Estimated by a model fitted to DFT

| compound | functional | remark | work of separation [J m⁻²] |
|---|---|---|---|
| rock salt-structured KCl(110)/Ru(0001) interface | ML-estimated r2SCAN+rVV10 | this method failed a lab check: a work of adhesion's change between two substrates | 0.58 |
| film of cubic GaSb(110) on orthorhombic PbCl2(101) | ML-estimated r2SCAN+rVV10 | - | 0.56 |
| film of cubic LaMg(110) on cubic Mg2Si(111) | ML-estimated r2SCAN+rVV10 | this method failed a lab check: work of separation | 1.32 |
| CrB-structured TaB(111)/Pt(111) interface | ML-estimated r2SCAN+rVV10 | this method has passed no lab check, and failed one on pairs that react | 4.97 |
| film of hexagonal Pd2Ge(11-21) on orthorhombic Zr3AlN(001) | ML-estimated r2SCAN+rVV10 | - | 3.32 |
| film of cotunnite-type BaH2(001) on orthorhombic GeS(100) | ML-estimated r2SCAN+rVV10 | - | 0.51 |
| P-3m1 Sc2C(0001) on I-42d SiO2(101) | ML-estimated r2SCAN+rVV10 | this method failed a lab check: work of separation | 3.11 |
| film of tetragonal TiAlN2(001) [rock salt (100)] on rock-salt NbN(100) | ML-estimated r2SCAN+rVV10 | - | 1.58 |
| film of rhombohedral perovskite LaCuO3(01-12) on pyrite-type PtAs2(100) | ML-estimated r2SCAN+rVV10 | this method failed a lab check: work of separation | 2.19 |
| film of tetragonal NbAs(101) on rhombohedral KErS2(0001) | ML-estimated r2SCAN+rVV10 | this method failed a lab check: work of separation | 0.32 |
| film of face-centered cubic Pt(110) on calcium ferrite-type SrIn2O4(001) | ML-estimated r2SCAN+rVV10 | this method failed a lab check: work of separation | 1.96 |
| film of tetragonal PdHg(110) on trigonal HfTe2(0001) | ML-estimated r2SCAN+rVV10 | - | 0.69 |
| film of body-centered cubic V(110) on hexagonal Be(0001) | ML-estimated r2SCAN+rVV10 | - | 4.37 |
| film of delafossite PtCoO2(0001) on face-centered cubic Pt(100) | ML-estimated r2SCAN+rVV10 | - | 5.25 |
| film of tetragonal CuAl2(211) on cubic LaSe(100) | ML-estimated r2SCAN+rVV10 | - | 1.49 |
| zircon-structured ZrSiO4(101)/Be(0001) interface | ML-estimated r2SCAN+rVV10 | this method failed a lab check: a work of adhesion's change between two substrates | 1.19 |
| P6/mmm LaGa2(10-12) on P63/mmc AuSn(10-10) | ML-estimated r2SCAN+rVV10 | - | 2.02 |
| film of tetragonal TaAs(103) on orthorhombic Pd7Se4(010) | ML-estimated r2SCAN+rVV10 | - | 2.08 |
| Fm-3m Rh(100) on I4/mmm Pt2Si(101) | ML-estimated r2SCAN+rVV10 | - | 3.62 |
| Pm-3m Ti3AlC(111) on Pnma SrCaGe(100) | ML-estimated r2SCAN+rVV10 | this method failed a lab check: work of separation | 1.66 |
| film of B2 LiTl(100) on hexagonal MgB2(10-11) | ML-estimated r2SCAN+rVV10 | - | 1.53 |
| film of monoclinic MoO2(100) on body-centered cubic Ta(110) | ML-estimated r2SCAN+rVV10 | - | 3.54 |
| film of cubic GaAs(111)B on hexagonal CdS(0001)B | ML-estimated r2SCAN+rVV10 | - | 0.94 |
| film of B32 LiGa(110) on body-centered cubic V(110) | ML-estimated r2SCAN+rVV10 | - | 3.39 |
| lithiophosphate-structured Li3PO4(110)/Zn(0001) interface | ML-estimated r2SCAN+rVV10 | this method failed a lab check: a work of adhesion's change between two substrates | 0.39 |
| film of orthorhombic MoP2(010) on cubic ZnTe(110) | ML-estimated r2SCAN+rVV10 | this method failed a lab check: work of separation | 0.48 |
| film of AlB2-type ThNi2(10-10) on cubic Nb3Pt(110) | ML-estimated r2SCAN+rVV10 | - | 5.07 |
| R-3m PtCoO2(0001) on I4/mmm Rb2HgO2(001) | ML-estimated r2SCAN+rVV10 | this method failed a lab check: work of separation | 0.96 |
| film of trigonal CaCd2As2(10-11) on orthorhombic LaAsTe(001) | ML-estimated r2SCAN+rVV10 | - | 0.91 |
| film of rhombohedral MgAl2Se4(0001) on cubic PbTiO3(100) | ML-estimated r2SCAN+rVV10 | - | 0.34 |
| film of hexagonal TaB2(10-11) on cubic perovskite RbCaF3(100) | ML-estimated r2SCAN+rVV10 | this method failed a lab check: work of separation | 0.96 |
| film of hexagonal Nb4AlC3(0001) on cubic CoGa(110) | ML-estimated r2SCAN+rVV10 | - | 4.26 |